ML estimates for possibly hypothetical materials (not calculations):

At the ML-r2SCAN+rVV10 with HSE06 band edges level, cubic TiW(110) [bcc (110)] on a monoclinic Bi2O3(10-1) substrate (remark: this method failed a lab check) shows an n-type Schottky barrier of 0.89 eV. At the ML-r2SCAN+rVV10 with HSE06 band edges level, orthorhombic NbB(010) on a monoclinic Ba2Bi2O5(100) substrate (remark: this method failed a lab check) shows an n-type Schottky barrier of 0.54 eV. At the ML-r2SCAN+rVV10 with HSE06 band edges level, cubic MgPd(110) on a rhombohedral Bi2Te2S(0001) substrate (remark: this method failed a lab check) shows an n-type Schottky barrier of -0.80 eV. At the ML-r2SCAN+rVV10 with HSE06 band edges level, Pnma PdSi(111) on I-42d CuGaSe2(103) (remark: this method failed a lab check) shows an n-type Schottky barrier of 0.65 eV. According to ML-r2SCAN+rVV10 with HSE06 band edges, hexagonal MgB2(10-11) on a sillenite Bi12GeO20(110) substrate (remark: this method failed a lab check) has an n-type Schottky barrier of 0.86 eV. At the ML-r2SCAN+rVV10 with HSE06 band edges level, Fm-3m ZrB12(110) on F-43m CdSe(110) (remark: this method failed a lab check) shows an n-type Schottky barrier of -0.18 eV. At the ML-r2SCAN+rVV10 with HSE06 band edges level, cubic TmMg(110) on a monoclinic AlGa3N4(010) [wurtzite (11-20)] substrate (remark: this method failed a lab check; 4f levels left out) shows an n-type Schottky barrier of 1.31 eV. According to ML-r2SCAN+rVV10 with HSE06 band edges, Fm-3m ErAs(100) on Pnma BiCuS2(001) (remark: this method failed a lab check; 4f levels left out) has an n-type Schottky barrier of -0.04 eV. According to ML-r2SCAN+rVV10 with HSE06 band edges, C15 ScNi2(111) on a tetragonal PdSe(001) substrate (remark: this method failed a lab check) has an n-type Schottky barrier of 0.15 eV. According to ML-r2SCAN+rVV10 with HSE06 band edges, hexagonal Pd2Si(10-10) on a cubic K2O(111) substrate (remark: this method failed a lab check) has an n-type Schottky barrier of 2.50 eV. At the ML-r2SCAN+rVV10 with HSE06 band edges level, α-Pt2Si(101) on a tetragonal CdAs2(110) substrate (remark: this method failed a lab check) shows an n-type Schottky barrier of 0.29 eV. According to ML-r2SCAN+rVV10 with HSE06 band edges, tetragonal V3B2(100) on a zircon-type GdVO4(100) substrate (remark: this method failed a lab check; 4f levels left out) has an n-type Schottky barrier of 0.45 eV.